Surrogate-model predictions

compound	functional	remark	result
cubic YPd3(100) deposited on full-Heusler Co2FeAl(100)	estimated r2SCAN+rVV10	-	work per unit area to separate the interface into two free surfaces 4.6 J/m^2
TiN(001)/baddeleyite-structured ZrO2(001) interface	estimated r2SCAN+rVV10	this method failed a lab check: a work of adhesion's change between two substrates	reversible work per unit area to separate the interface into two free surfaces 1.1 J/m^2
β-DyH2(111) deposited on tetragonal Ni2B(211)	estimated r2SCAN+rVV10	-	work per unit area to separate the interface into two free surfaces 2.8 J/m^2
tetragonal PdHg(101) deposited on rhombohedral NaYS2(0001)	estimated r2SCAN+rVV10	this method failed a lab check: work of separation	work per unit area to separate the interface into two free surfaces 0.4 J/m^2
fcc Cu(100) deposited on cubic GaP(110)	estimated r2SCAN+rVV10	this method failed a lab check: work of separation	work per unit area to separate the interface into two free surfaces 1.8 J/m^2
wurtzite-kesterite Ag2ZnSiS4(010) deposited on hexagonal ZnS(10-10)	estimated r2SCAN+rVV10	-	work per unit area to separate the interface into two free surfaces 0.6 J/m^2
cubic BaNbO3(111) deposited on cubic ScAl3(110)	estimated r2SCAN+rVV10	-	work per unit area to separate the interface into two free surfaces 2.2 J/m^2
Pm-3m Ti3AlC(100) on I-42d MgGeP2(110)	estimated r2SCAN+rVV10	this method failed a lab check: work of separation	work per unit area to separate the interface into two free surfaces 2.7 J/m^2
rhombohedral Ba3Nb2O8(01-12) deposited on hexagonal SrP(10-10)	estimated r2SCAN+rVV10	-	work per unit area to separate the interface into two free surfaces 1 J/m^2
Be(0001) on LaAlO3(10−10) (rhombohedral perovskite structure)	estimated r2SCAN+rVV10	this method failed a lab check: a work of adhesion's change between two substrates	reversible work per unit area to separate the interface into two free surfaces 1.1 J/m^2
NiAl(110) on Ta-ended TaN(0001) (ε-TaN structure)	estimated r2SCAN+rVV10	this method has passed no lab check, and failed one on pairs that react	reversible work per unit area to separate the interface into two free surfaces 5 J/m^2
tetragonal Y2BiO2(001) deposited on cubic ZnS(110)	estimated r2SCAN+rVV10	this method failed a lab check: work of separation	work per unit area to separate the interface into two free surfaces 1.6 J/m^2
cubic CoGa(111) deposited on bcc Cr(110)	estimated r2SCAN+rVV10	-	work per unit area to separate the interface into two free surfaces 4.5 J/m^2
La(001)/InTaO4(010) interface	estimated r2SCAN+rVV10	this method failed a lab check: a work of adhesion's change between two substrates	reversible work per unit area to separate the interface into two free surfaces 2.8 J/m^2
P4/nmm TaMoN(001) on Im-3m W(110)	estimated r2SCAN+rVV10	-	work per unit area to separate the interface into two free surfaces 2.9 J/m^2
rhombohedral InBO3(10-11) deposited on orthorhombic CsCuO(100)	estimated r2SCAN+rVV10	-	work per unit area to separate the interface into two free surfaces 1.3 J/m^2